Hf2ZnAg [P21/m]; ML-r2SCAN; 450 nm reflectance: 46.5 %
BiVSe₂ [R3̄m, rhombohedral]; ML-r2SCAN; 450 nm reflectance: 43.0 %
Ca₂LaCu₄Si₄ [Immm, orthorhombic]; ML-r2SCAN; 450 nm reflectance: 40.3 %
Sr3NiCu2Rh6 [R-3m]; ML-r2SCAN; 450 nm reflectance: 57.5 %
Sc₆BPb₂ [Fm3̄m, cubic]; ML-r2SCAN; 450 nm reflectance: 44.0 %
Ba₄Mg₉Cd₂Cu₃Si₂ [Imm2, orthorhombic]; ML-r2SCAN; 450 nm reflectance: 56.9 %
TmMgGa3PdRh [C2]; ML-r2SCAN; 450 nm reflectance: 50.2 %
ZrNiCoPd [I4/mmm]; ML-r2SCAN; 450 nm reflectance: 59.6 %
Y₄Th₃Nb₉As₂C₁₁ [R3m, rhombohedral]; ML-r2SCAN; 450 nm reflectance: 42.0 %
ScHfPdCu [F4̄3m, cubic]; ML-r2SCAN; 450 nm reflectance: 25.3 %
TaNi₄Cu₃ [I4/mmm, tetragonal]; ML-r2SCAN; 450 nm reflectance: 59.8 %
Ba₆MgNb₃In₈Ir₃ [Pm, monoclinic]; ML-r2SCAN; 450 nm reflectance: 49.2 %
Y₈RuZn₂ [C2/m, monoclinic]; ML-r2SCAN; 450 nm reflectance: 50.7 %
ScTi2CaN [P4/mmm]; ML-r2SCAN; 450 nm reflectance: 44.9 %
Y₂Fe₂Ti₂O [I4/mmm, tetragonal]; ML-r2SCAN; 450 nm reflectance: 49.1 %
YO₆ [Cmcm, orthorhombic]; ML-r2SCAN; 450 nm reflectance: 8.2 %